Surrogate-model predictions

According to surrogate r2SCAN+rVV10, cubic LaMg2 (110) with an orthorhombic TiSi (110) overlayer has a work of separation of 2.33 J/m².

At the surrogate r2SCAN+rVV10 level, hexagonal Nb3S4 (10-10) with a rock-salt GdSb (100) overlayer shows a work of separation of 1.51 J/m².

At the surrogate r2SCAN+rVV10 level, Pbam Bi2Al4O9(100) on Pm-3m RbGeI3(110) shows a work of separation of 0.8 J/m².

At the surrogate r2SCAN+rVV10 level, hexagonal CdSe (10-10) with an orthorhombic LaOS (110) overlayer shows a work of separation of 0.72 J/m².

At the surrogate r2SCAN+rVV10 level, tetragonal AgAlS2 (101) with a fcc Ag (100) overlayer (remark: this method failed a lab check: work of separation) shows a work of separation of 1.2 J/m².

According to surrogate r2SCAN+rVV10, TiO2 (101) (P42/mnm) with a trigonal Ag2F (10-10) overlayer (remark: this method failed a lab check: work of separation) has a work of separation of 1.23 J/m².

At the surrogate r2SCAN+rVV10 level, orthorhombic Co2Si (100) with a fcc Ni (110) overlayer shows a work of separation of 5.15 J/m².

At the surrogate r2SCAN+rVV10 level, rock-salt LaBi (100) with a cubic FeNi3 (100) overlayer shows a work of separation of 2.12 J/m².

At the surrogate r2SCAN+rVV10 level, R-3c Zr3O(10-11) on I-4 Cu2ZnSnS4(100) (remark: this method failed a lab check: work of separation) shows a work of separation of 3.48 J/m².

At the surrogate r2SCAN+rVV10 level, P-43m Cu3TaSe4(100) on Fd-3m Co3O4(100) shows a work of separation of 1.37 J/m².

According to surrogate r2SCAN+rVV10, cubic PbSe (111) with a fcc Pt (111) overlayer (remark: this method failed a lab check: work of separation) has a work of separation of 1.09 J/m².

At the surrogate r2SCAN+rVV10 level, Cmcm Zr3AlN(001) on Imma BaAg2(011) shows a work of separation of 1.76 J/m².

According to surrogate r2SCAN+rVV10, tetragonal BaCu2O2 (100) with a delafossite PtCoO2 (0001) overlayer (remark: this method failed a lab check: work of separation) has a work of separation of 2.49 J/m².

According to surrogate r2SCAN+rVV10, rhombohedral NdAlO3 (10-11) with a cubic SrPd2 (111) overlayer (remark: this method failed a lab check: work of separation) has a work of separation of 1.44 J/m².

According to surrogate r2SCAN+rVV10, Fm-3m Ca(100) on P-3m1 Ba3MgNb2O9(01-11) (remark: this method failed a lab check: work of separation) has a work of separation of 2.41 J/m².

At the surrogate r2SCAN+rVV10 level, rhombohedral LaCuO3 (01-12) with an oP10-CrB4 (101) overlayer shows a work of separation of 4.78 J/m².

At the surrogate r2SCAN+rVV10 level, cubic HfW2 (111) with a hexagonal NbSe2 (0001) overlayer shows a work of separation of 2.84 J/m².

At the surrogate r2SCAN+rVV10 level, P4/mcc TaTe4(100) on I-42d CuAlSe2(110) (remark: this method failed a lab check: work of separation) shows a work of separation of 0.28 J/m².

According to surrogate r2SCAN+rVV10, tetragonal PbClF (001) with a monoclinic Ni5Ge3 (100) overlayer (remark: this method failed a lab check: work of separation) has a work of separation of 0.74 J/m².

According to surrogate r2SCAN+rVV10, orthorhombic Ag3Sn (021) with a cubic TiC (100) overlayer has a work of separation of 1.59 J/m².

At the surrogate r2SCAN+rVV10 level, Fm-3m Ni(100) on Fm-3m HfN(100) shows a work of separation of 3.41 J/m².

According to surrogate r2SCAN+rVV10, P63/mmc Ti2GaN(0001) on Pnnm CuSe2(010) has a work of separation of 3.8 J/m².

According to surrogate r2SCAN+rVV10, Fm-3m HfC(100) on I41/amd BaCu2O2(112) (remark: this method failed a lab check: work of separation) has a work of separation of 1.45 J/m².

At the surrogate r2SCAN+rVV10 level, I4/mmm MoSi2(001) on Pmmn Cu3Al(001) shows a work of separation of 2.91 J/m².

According to surrogate r2SCAN+rVV10, bcc V (100) with an orthorhombic Cu3Sn (001) overlayer has a work of separation of 3.21 J/m².

At the surrogate r2SCAN+rVV10 level, trigonal Ta2C (0001) with a monoclinic TaSb2 (10-1) overlayer shows a work of separation of 2.61 J/m².

According to surrogate r2SCAN+rVV10, orthorhombic BaSiO3 (001) with a body-centered tetragonal In (101) overlayer (remark: this method failed a lab check: work of separation) has a work of separation of 0.56 J/m².

According to surrogate r2SCAN+rVV10, monoclinic Bi2Se3O10 (100) with a CsCl-type ThTe (100) overlayer (remark: this method failed a lab check: work of separation) has a work of separation of 7.27 J/m².

At the surrogate r2SCAN+rVV10 level, orthorhombic GeSe (001) with a cubic K2Se (110) overlayer shows a work of separation of 0.52 J/m².

According to surrogate r2SCAN+rVV10, Be (0001) in contact with Si-ended Mo3Si (110) (A15 structure) (remark: this method has passed no lab check, and failed one on pairs that react) has a work of separation of 2.78 J/m².

At the surrogate r2SCAN+rVV10 level, Ni (111) in contact with NbB (111) (CrB structure) (remark: this method has passed no lab check, and failed one on pairs that react) shows a work of separation of 4.63 J/m².

According to surrogate r2SCAN+rVV10, cubic Cu3TaSe4 (110) with an orthorhombic SrNbO3 (100) overlayer (remark: this method failed a lab check: work of separation) has a work of separation of 1.51 J/m².